Machine-learning estimates, not calculations

We ran surrogate r2SCAN+rVV10 on W2B(101) (I4/mcm) covered by TmIn3(100) (Pm-3m) and found that its work of interfacial separation is 3.24 J/m^2.
When YNiBi(110) (F-43m) covered by PtCoO2(01-12) (R-3m) is calculated with surrogate r2SCAN+rVV10 (remark: this method failed a lab check: work of separation), the work of interfacial separation is 2.71 J/m^2.
We ran surrogate r2SCAN+rVV10 on Co2AlSi2(01-11) (P-3m1) covered by Fe3Si(111) (Fm-3m) and found that its work of interfacial separation is 3.9 J/m^2.
We ran surrogate r2SCAN+rVV10 on BP(110) (F-43m) covered by Nb(111) (Im-3m) (remark: this method failed a lab check: work of separation) and found that its work of interfacial separation is 3.1 J/m^2.
We ran surrogate r2SCAN+rVV10 on Mo2C(101) (Pbcn) covered by Mo2GaC(10-12) (P63/mmc) and found that its work of interfacial separation is 4.93 J/m^2.
When Ag3Sn(100) (Pmmn) covered by ScS(100) (Fm-3m) is calculated with surrogate r2SCAN+rVV10, the work of interfacial separation is 1.01 J/m^2.
We ran surrogate r2SCAN+rVV10 on Tm(0001) (P63/mmc) covered by Mo2GaC(10-12) (P63/mmc) and found that its work of interfacial separation is 3.78 J/m^2.
We ran surrogate r2SCAN+rVV10 on R-3m Bi3Se4(0001) on P63/mmc Nb4AlC3(0001) and found that its work of interfacial separation is 3.05 J/m^2.
When P6/mmm ZrB2(10-11) on Pnma GeS(100) is calculated with surrogate r2SCAN+rVV10 (remark: this method failed a lab check: work of separation), the work of interfacial separation is 1.71 J/m^2.
We ran surrogate r2SCAN+rVV10 on TmTl(100) (Pm-3m) covered by PdCoO2(01-12) (R-3m) and found that its work of interfacial separation is 3.92 J/m^2.
When Pm-3n Nb3Sn(110) on Pnnm CaCl2(110) is calculated with surrogate r2SCAN+rVV10 (remark: this method failed a lab check: work of separation), the work of interfacial separation is 0.85 J/m^2.
We ran surrogate r2SCAN+rVV10 on LaScO3(100) (Pnma) covered by YSi(001) (Cmcm) (remark: this method failed a lab check: work of separation) and found that its work of interfacial separation is 1.41 J/m^2.
When Na2HgO2(001) (I4/mmm) covered by Fe(110) (Im-3m) is calculated with surrogate r2SCAN+rVV10 (remark: this method failed a lab check: work of separation), the work of interfacial separation is 0.49 J/m^2.
We ran surrogate r2SCAN+rVV10 on TaP(001) (I41md) covered by CuAu3(110) (Pm-3m) and found that its work of interfacial separation is 3.8 J/m^2.
When P63/mmc PtSb(10-10) on P63mc InN(11-20) is calculated with surrogate r2SCAN+rVV10 (remark: this method failed a lab check: work of separation), the work of interfacial separation is 1.2 J/m^2.
We ran surrogate r2SCAN+rVV10 on MgCl2(0001) (P-3m1) covered by Y4C5(010) (Pbam) (remark: this method failed a lab check: work of separation) and found that its work of interfacial separation is 0.44 J/m^2.